Estimates for ideal, clean interfaces

ML-r²SCAN+rVV10 gives the K₂S(111)/KCl(110) interface a work of separation of 0.27 J/m².